These calculated values have been blurred a little, so none is exact.

Q: What is the approximate HSE06 segregation energy (from the interior of In0.25Ga0.75As) for magnesium sitting on gallium or indium sites where the In₀.₂₅Ga₀.₇₅As layer meets the underlying GaAs(001) (1.56×10¹⁴ per cm²)? A: 0.12 eV.
Question: For Zn substituting for Ge or Si at the Si₀.₇₅Ge₀.₂₅/Si(001) heterointerface (0.84×10¹⁴ per cm²) (remark: the alloy is an ordered stand-in), what is the segregation energy (from the interior of Si) in approximate r2SCAN? Answer: about -0.3 eV.
For rhombohedral MoS₂(0001) covered by cubic GaP(110), the valence offset (film less substrate) at the approximate r²SCAN+rVV10 with HSE06 band edges level of theory is -0.1 eV.
The short answer is that the approximate HSE06 + SOC hole barrier from the first layer into the second for the junction between GaAs and Al₀.₃₁₂₅Ga₀.₆₈₇₅As₀.₈₇₅P₀.₁₂₅, (001) orientation, at the in-plane lattice constant of GaAs is 0.23 eV.
The electron barrier from the lower sheet into the upper that approximate r²SCAN+rVV10 with HSE06 band edges assigns to the GaSe/HfSeS vdW heterojunction is 1.29 eV.
For reference, the approximate HSE06 + SOC segregation energy from the bulk for B for Si in plane 2 (site 1, with 4 Si as neighbours) at a contact of amorphous Zr0.50Si0.50 on Si, sample 3 is -0.96 eV.
Note on vacancy-assisted diffusion of substitutional F on O sites in monoclinic ZrO₂ (P2₁/c, triply positive) (remark: The guest and the vacancy have formal charges of one sign, so they may repel, and be kept together only by the definition): upper bound on the migration barrier (in all three dimensions) with approximate r2SCAN is 1.83 eV.
With the approximate HSE06 functional, the binding energy (positive if they attract) (between neutral defects) for Se on P's site next to a vacancy of P in zinc-blende InP (F-43m) (remark: the host may rearrange around Se_P–v_P(0)) works out to about 1.61 eV.
Going by approximate r²SCAN+rVV10 with HSE06 band edges, the electron barrier for β′-TaRu(110)/trigonal Pd₃P₂S₈(0001) (remark: this method failed a lab check: a barrier's change between two metals on one substrate) should be 0.53 eV.
For reference, the approximate HSE06 migration barrier (in all three dimensions) for vacancy-assisted diffusion of substitutional Ga on Al sites in AlAs (triply negative) is 2.27 eV.
When B incorporated on Ge or Si sites at the boundary between the Ge layer and the underlying Si(001) (1.69×10¹⁴ per cm²) is treated with approximate r2SCAN, the segregation energy (from the interior of Si) is -0.3 eV.
For the binding energy (positive if they attract) (Te_As(+1) + Te_As(+1) → Te_As–Te_As(+2)) for a pair made of substitutional Te on the As site and substitutional Te on the As site in GaAs, the approximate HSE06 value is -0.58 eV.
In the approximate r2SCAN description of a pair made of a H interstitial and a N-site vacancy in β-Si₃N₄ (P6₃/m), the binding energy (positive if they attract) (v_N(-1) + H_i(-1) → v_N–H_i(-2)) is about 1.4 eV.
This section concerns a film of Cu on CdTe(001) (remark: this method failed a lab check: a barrier's change between two contacts on one III–V crystal; this method failed a lab check: a barrier's change between two nitrides or other such compounds on Si or Ge), whose electron barrier in approximate r²SCAN with HSE06 band edges is -0.3 eV.
With the approximate HSE06 functional, the transition level below conduction band (0/-1) for a pair made of substitutional Y on the Al site and substitutional Ca on the Al site in alpha-Al₂O₃ works out to 6.7 eV.
Result for Mg migration by the vacancy mechanism in TaC (Fm-3m, rock-salt, on Ta's site, paired with a vacancy of Ta) (remark: The lowest form has the vacancy as far from the guest as the definition allows, so they may repel, and be kept together only by the definition), approximate r2SCAN level, migration barrier (in all three dimensions): about 5.1 eV.
[approximate r²SCAN+rVV10 with HSE06 band edges] The valence offset (film less substrate) for R-3c LaAlO3(10-14) on R3c BiAlO3(11-20) is -0.9 eV.
